Values estimated by a neural network for materials that may not exist (not simulated directly)

Calculations on Ba5InGa2 in I4/mcm with ML-r2SCAN yield a lowest of the three principal unscreened plasma energies of 1.34 eV. Calculations on Cu<sub>3</sub>AsSe<sub>2</sub>S<sub>2</sub> in Pmn2<sub>1</sub>, orthorhombic with ML-r2SCAN yield a lowest of the three principal unscreened plasma energies of 0.98 eV.